Estimates for ideal, clean interfaces

crystal, functional, remark, W_sep [J/m^2]
Pnma Sb2Se3(101) on R-3m Ba3As2O8(01-12), ML-estimated r2SCAN+rVV10, -, 0.3
full-Heusler Co2MnSn (110) on a hexagonal Mo2GaC (10-10) substrate, ML-estimated r2SCAN+rVV10, -, 2.7
TiO2 (100) [P4_2/mnm] on a monoclinic BaBiO3 (111) substrate, ML-estimated r2SCAN+rVV10, -, 1.4
I4/mmm Hf3Te2(001) on I4/mmm TiGa3(001), ML-estimated r2SCAN+rVV10, -, 1.3
cubic Ti2C (100) on a rock-salt NbN (100) substrate, ML-estimated r2SCAN+rVV10, -, 4.6
Si-ended V3Si (111)/Al (111) interface, ML-estimated r2SCAN+rVV10, "this method has passed no lab check, and failed one on pairs that react", 2.8
Fm-3m Fe3Al(110) on P42/nmc HfO2(100), ML-estimated r2SCAN+rVV10, this method failed a lab check: work of separation, 1.6
rock-salt ThGe (100) on a trigonal Sb2Te (0001) substrate, ML-estimated r2SCAN+rVV10, -, 0.9
hexagonal ZrB2 (0001) on a tetragonal Ta2Si (101) substrate, ML-estimated r2SCAN+rVV10, -, 5.1
1T-PtTe2 (0001) on a tetragonal PaAs2 (001) substrate, ML-estimated r2SCAN+rVV10, -, 0.6
orthorhombic perovskite SrNbO3 (100) on a cubic Si (110) substrate, ML-estimated r2SCAN+rVV10, this method failed a lab check: work of separation, 2.2
orthorhombic YF3 (010) on a hexagonal BN (0001) substrate, ML-estimated r2SCAN+rVV10, -, 0.3
Im-3m W(110) on I4/mmm MoSi2(001), ML-estimated r2SCAN+rVV10, -, 4.7
P42/nmc ZrO2(100) on F-43m ScPtSb(110), ML-estimated r2SCAN+rVV10, -, 1.6
tetragonal FePt (100) on a MoSi2-type OsAl2 (110) substrate, ML-estimated r2SCAN+rVV10, this method failed a lab check: work of separation, 3.5
β-Co (111) on a hexagonal Sc5Si3 (0001) substrate, ML-estimated r2SCAN+rVV10, -, 3.4
orthorhombic YSi (001) on a tetragonal TaO2 (110) substrate, ML-estimated r2SCAN+rVV10, -, 1.9
P63/mmc Ti(0001) on R-3 BiI3(0001), ML-estimated r2SCAN+rVV10, this method failed a lab check: work of separation, 1.6
orthorhombic LaBO3 (011) on a columbite-type MgNb2O6 (100) substrate, ML-estimated r2SCAN+rVV10, -, 2.4
P63/mmc BaAgP(0001) on P63/mmc Li3As(10-10), ML-estimated r2SCAN+rVV10, -, 0.9
orthorhombic GeS (001) on a tetragonal TmOI (001) substrate, ML-estimated r2SCAN+rVV10, -, 0.2
orthorhombic CrB (111) on a cementite-type Cr3C (001) substrate, ML-estimated r2SCAN+rVV10, -, 6.3
B32 LiGa (111) on a cubic InP (111)B substrate, ML-estimated r2SCAN+rVV10, this method failed a lab check: work of separation, 1.5
cubic Fe (100) on a tetragonal LaOCl (001) substrate, ML-estimated r2SCAN+rVV10, this method failed a lab check: work of separation, 0.6